# A fitted model's guesses for materials that may not exist (not first-principles results)

formula	theory	remark	electron barrier [eV]
NbRh/AlGaN2(0001) stack	ML-r2SCAN with HSE06 band edges	this method failed a lab check	1.6
V2AlC on Ge(001)	ML-r2SCAN with HSE06 band edges	this method failed a lab check	0.5
Rh2Si/aluminum nitride (10-10) stack	ML-r2SCAN with HSE06 band edges	this method failed a lab check	2.8
Zr on AlGaN2(000-1)	ML-r2SCAN with HSE06 band edges	this method failed a lab check	0.9
ruthenium diboride/SiGe(110) stack	ML-r2SCAN with HSE06 band edges	this method failed a lab check	0.7
ZrRu2/c-BN(110) stack	ML-r2SCAN with HSE06 band edges	this method failed a lab check	2.9
HfW2/diamond(100) stack	ML-r2SCAN with HSE06 band edges	this method failed a lab check	4.0
Pt7Cu/silicon(100) stack	ML-r2SCAN with HSE06 band edges	this method failed a lab check	0.6
Ta3Sn/zinc oxide (0001) stack	ML-r2SCAN with HSE06 band edges	this method failed a lab check	-0.7
La4Rh3/6H-SiC(0001) stack	ML-r2SCAN with HSE06 band edges	this method failed a lab check	0.9
CoGa3/zinc oxide (0001) stack	ML-r2SCAN with HSE06 band edges	this method failed a lab check	0.0
pentatungsten trisilicide/silicon(100) stack	ML-r2SCAN with HSE06 band edges	this method failed a lab check	0.6
ScRe2/germanium(100) stack	ML-r2SCAN with HSE06 band edges	this method failed a lab check	0.4
Pt3Ga/gallium nitride (10-10) stack	ML-r2SCAN with HSE06 band edges	this method failed a lab check	1.3
vanadium digermanide/germanium(100) stack	ML-r2SCAN with HSE06 band edges	this method failed a lab check	0.6
dicopper antimonide/6H-SiC(0001) stack	ML-r2SCAN with HSE06 band edges	this method failed a lab check	1.0
VNi2Ga/diamond(111) stack	ML-r2SCAN with HSE06 band edges	this method failed a lab check	4.1
RhIn on GaN(0001)	ML-r2SCAN with HSE06 band edges	this method failed a lab check	0.8
trichromium silicide/H-terminated diamond(110) stack	ML-r2SCAN with HSE06 band edges	this method failed a lab check	4.9
La5Si3/SiGe(100) stack	ML-r2SCAN with HSE06 band edges	this method failed a lab check	0.4
LaNi3/silicon(111) stack, with B segregation	ML-r2SCAN with HSE06 band edges	this method failed a lab check	0.5
Ti2AlN/diamond(100) stack	ML-r2SCAN with HSE06 band edges	this method failed a lab check	3.8
bismuth/gallium nitride (10-10) stack	ML-r2SCAN with HSE06 band edges	this method failed a lab check	1.1
BaGe6/zinc oxide (000-1) stack	ML-r2SCAN with HSE06 band edges	this method failed a lab check	0.2